# ML estimates for materials that may not exist (not simulated directly)

PdIn/Ge (001) stack; ML-DFT (r2SCAN); interfacial energy 0.75 J m⁻²
LaGe/Ga2AsP (001) stack; ML-DFT (r2SCAN); interfacial energy -0.54 J m⁻²
ZrRh3/Si (111) stack; ML-DFT (r2SCAN); interfacial energy -1.30 J m⁻²
YPd3 on Si(111), with segregated O; ML-DFT (r2SCAN); interfacial energy -1.11 J m⁻²
Zr5Si3/SiGe (001) stack; ML-DFT (r2SCAN); interfacial energy 0.78 J m⁻²
Mg/β-Ga2O3 (010) stack; ML-DFT (r2SCAN); interfacial energy -3.73 J m⁻²
Ca2In on 3C-SiC(001); ML-DFT (r2SCAN); interfacial energy 1.48 J m⁻²
VN on O-terminated diamond(111); ML-DFT (r2SCAN); interfacial energy -4.97 J m⁻²
FeB4/BP (110) stack; ML-DFT (r2SCAN); interfacial energy 2.21 J m⁻²
Ag3In/Ga2AsSb (110) stack; ML-DFT (r2SCAN); interfacial energy 0.55 J m⁻²
HfH2/diamond (001) stack; ML-DFT (r2SCAN); interfacial energy 3.53 J m⁻²
YRh5/6H-SiC (0001) stack; ML-DFT (r2SCAN); interfacial energy -0.44 J m⁻²
ScAl3/AlGaSb2 (001) stack; ML-DFT (r2SCAN); interfacial energy 0.79 J m⁻²
Ti2Ga/diamond (001) stack; ML-DFT (r2SCAN); interfacial energy 2.99 J m⁻²
VRh/InGaP2 (001) stack; ML-DFT (r2SCAN); interfacial energy -0.10 J m⁻²
TaIr3 on AlGaSb2(001); ML-DFT (r2SCAN); interfacial energy 0.97 J m⁻²